These calculated values have been blurred a little, so none is exact

The Sn-on-Hf substitution and a vacancy left by a missing Hf atom side by side in monoclinic HfO2 was studied in approximate HSE06 (remark: the host may rearrange around Sn_Hf–v_Hf(-1); the host may rearrange around Sn_Hf–v_Hf(-2); Sn_Hf–v_Hf can rearrange into a lower defect), where its energy of the -1/-2 transition above the valence band top equals 1.4 eV.